Machine-learning estimates, not calculations

| compound | functional | remark | ideal work of separation [J/m2] |
|---|---|---|---|
| tetragonal TiAl(110) on top of bcc W(110) | surrogate r2SCAN+rVV10 | - | 4.47 |
| rhombohedral SnSb2Te4(0001) on top of rhombohedral KBrO3(11-20) | surrogate r2SCAN+rVV10 | - | 0.22 |
| tetragonal Nb5Ge3(110) on top of Chevrel-phase Mo3Te4(10-11) | surrogate r2SCAN+rVV10 | - | 1.88 |
| C2/c LuNbO4(110) on P42/mnm SnO2(110) | surrogate r2SCAN+rVV10 | - | 1.17 |
| Fm-3m Na2Se(111) on P63/mmc MnTe(0001) | surrogate r2SCAN+rVV10 | - | 0.29 |
| tetragonal Mn2Au(001) on top of hexagonal Zr5Si3(10-10) | surrogate r2SCAN+rVV10 | - | 3.24 |
| orthorhombic As2O5(100) on top of orthorhombic CaCl2(110) | surrogate r2SCAN+rVV10 | - | 0.88 |
| Cd(0001) on TiO2(100) (rutile structure) | surrogate r2SCAN+rVV10 | this method failed a lab check: a work of adhesion's change between two substrates | 0.5 |
| hexagonal Mg(10-10) on top of orthorhombic BiTi8O7(010) | surrogate r2SCAN+rVV10 | - | 1.17 |
| cubic MgTe2(110) on top of cubic AlP(110) | surrogate r2SCAN+rVV10 | - | 0.73 |
| fcc Au(110) on top of half-Heusler NdPdBi(110) | surrogate r2SCAN+rVV10 | this method failed a lab check: work of separation | 2.13 |
| Fm-3m Th(111) on Fm-3m CaSe(100) | surrogate r2SCAN+rVV10 | this method failed a lab check: work of separation | 0.76 |
| hexagonal Nb2AlC(0001) on top of B2 TbMg(100) | surrogate r2SCAN+rVV10 | - | 3.16 |
| Fm-3m Pd(100) on P-6m2 GaSe(0001) | surrogate r2SCAN+rVV10 | this method failed a lab check: work of separation | 1.14 |
| Pnnm Ti2Se(010) on P-3m1 TiTe2(0001) | surrogate r2SCAN+rVV10 | - | 1.3 |
| Sb(0001)/Ti2N(111) (anti-rutile type) | surrogate r2SCAN+rVV10 | this method has passed no lab check, and failed one on pairs that react | 1.47 |
| Fm-3m YSb(100) on R-3m Ti8C5(01-12) | surrogate r2SCAN+rVV10 | - | 2.03 |
| cubic SrHg(111) on top of cubic Mo3Ga(110) | surrogate r2SCAN+rVV10 | - | 2.49 |
| tetragonal Pd4Se(110) on top of hexagonal PdTe(0001) | surrogate r2SCAN+rVV10 | - | 2.59 |
| cubic TaN(100) on top of tetragonal Ta2Si(101) | surrogate r2SCAN+rVV10 | - | 3.5 |
| rhombohedral Ti8C5(01-15) on top of hexagonal Tm(0001) | surrogate r2SCAN+rVV10 | - | 3.14 |
| CuPd(110)/Si3N4(10−10) (α-silicon nitride structure) | surrogate r2SCAN+rVV10 | this method failed its lab check | 2.3 |
| cubic HoTl(110) on top of oP10-CrB4(001) | surrogate r2SCAN+rVV10 | - | 3.11 |
| L12 ScRh3(100) on top of cubic PtSn2(111) | surrogate r2SCAN+rVV10 | - | 2.85 |
| Pm-3m Sr3BiN(100) on I41/a CaWO4(001) | surrogate r2SCAN+rVV10 | - | 1.4 |
| C49 ZrSi2(010) on top of rhombohedral LaCuO3(01-12) | surrogate r2SCAN+rVV10 | - | 5.95 |
| Al(111)/Ta-terminated TaN(0001) (tungsten carbide structure) | surrogate r2SCAN+rVV10 | this method has passed no lab check, and failed one on pairs that react | 4.42 |
| Fm-3m Pb(111) on Fm-3m Cu(111) | surrogate r2SCAN+rVV10 | - | 1.96 |
| Fm-3m ScSe(100) on Pnma CaTiO3(010) | surrogate r2SCAN+rVV10 | this method failed a lab check: work of separation | 2.08 |
| tetragonal Ni2B(101) on top of bcc Li(110) | surrogate r2SCAN+rVV10 | - | 2.76 |
| AgMg(110) on Si-ended RuSi(111) (caesium chloride structure) | surrogate r2SCAN+rVV10 | this method has passed no lab check, and failed one on pairs that react | 2.22 |
| Cmcm YGe(010) on Fdd2 Y3Ge5(001) | surrogate r2SCAN+rVV10 | - | 2.17 |